# Surrogate-model predictions for known or invented materials

Calculations on a (10$\bar{1}$)-oriented surface of Te$_{4}$IrAu in Pm with ML-r2SCAN meta-GGA yield a surface energy of 0.40 J/m2.

Calculations on Li2Ga4O7 in I41cd with ML-HSE06 hybrid DFT yield a predicted band gap of 4.49 eV.

With ML-r²SCAN with HSE06 band edges, we obtain for SiGe(001) with a PtZn overlayer (remark: this method failed a lab check) an electron barrier of 0.75 eV.

Calculations on amorphous Ga61Al39 oxynitride with 39% N with ML-r²SCAN+rVV10 (remark: a learned potential made the glass) yield a formation energy of -1.81 eV/atom.

Calculations on a (011)-oriented surface of SrYAgO$_{3}$ in Cmcm (from the bulk band edges) with ML-r²SCAN+rVV10 yield an ionization energy of 4.93 eV.

Calculations on InZr3N5 in P63/mmc with ML-r2SCAN meta-GGA yield a bulk modulus of 187 GPa.

With ML-r²SCAN with HSE06's shift, we obtain for glassy arsenic-antimony-selenium (19 at.% As, 23 at.% Sb and 58 at.% Se) (remark: a learned potential made the glass; this method failed a lab check) a predicted Tauc gap of 1.40 eV.

Calculations on Fe$_{3}$AuO$_{6}$ in P$\bar{1}$ with ML-r2SCAN meta-GGA yield a hole mass of 2.55 m_e.

With ML-r²SCAN+rVV10, we obtain for glassy germanium-tellurium-sulfur (7 at.% Ge, 86 at.% Te and 7 at.% S) (remark: a learned potential made the glass) a density of 5.47 g/cm³.

Calculations on ruthenium substituting for mercury in ordered Mg$_{0.25}$Hg$_{0.25}$Zn$_{0.5}$Se in I$\bar{4}$2m with ML-HSE06 hybrid DFT (remark: further charges may be stable) yield a transition level above valence band (0/-1) of 2.06 eV.

Calculations on magnesium substituting for indium in ZnInAsS in R3m with ML-DD-RSH-CAM (remark: further charges may be stable) yield a transition level above valence band (+1/0) of 0.01 eV.

Calculations on 1L-PdS$_{2}$ contacted by Ir(100) with ML-r²SCAN+rVV10 yield a unrelaxed work of separation of 2.69 J/m².

Calculations on NaAg$_{5}$F$_{6}$ in C2/m with ML-r2SCAN meta-GGA yield a mean electron effective mass of 0.49 m_e.

Calculations on Y$_{5}$Ga$_{2}$Sb$_{2}$ in Cmce with ML-r2SCAN meta-GGA yield a shear modulus of 36.0 GPa.

Calculations on Ir(111) in contact with InTaO$_{4}$(010) with ML-r²SCAN+rVV10 with HSE06 band edges yield an electron barrier of 2.03 eV.

With ML-r2SCAN meta-GGA, we obtain for Si(110) with a HfGa$_{2}$ overlayer, with segregated F an interface energy of -0.19 J/m².

With ML-r²SCAN+rVV10 with HSE06 band edges, we obtain for monolayer WSi2N4 on Ta(110) (remark: this method failed a lab check) an electron barrier of 1.29 eV.

With ML-r²SCAN+rVV10, we obtain for a single vanadium impurity atom in C in P6$_{3}$/mmc a heat of solution from its element of 4.45 eV.

Calculations on NiBeSe$_{2}$ in P$\bar{4}$m2 with ML-HSE06 hybrid DFT yield a predicted band gap of 1.35 eV.

With ML-r2SCAN meta-GGA, we obtain for a (0001)-oriented surface of MgO in P6$_{3}$/mmc an ionization energy of 5.70 eV.

Calculations on K$_{2}$PtC$_{2}$ in P$\bar{3}$m1 with ML-r2SCAN meta-GGA yield a mean lattice thermal conductivity with one isotope of each element at 300 K by the Boltzmann equation in r2SCAN of 8.3 W/(m K).

Calculations on melt-quenched amorphous tantalum-molybdenum-silicon (55 at.% Ta, 12 at.% Mo and 33 at.% Si) with ML-r2SCAN meta-GGA (remark: a learned potential made the glass) yield a formation energy of -0.24 eV/atom.

With ML-r2SCAN meta-GGA, we obtain for ZnO(0001) with a ZrNi overlayer an interface energy of -4.37 J/m².

Calculations on a (112)-oriented surface of Ni$_{3}$BiN in P4/mmm with an ML model of the study of adsorption in HSE06 (starting from r²SCAN's structures) yield an adsorption energy of O by HSE06 of 0.89 eV.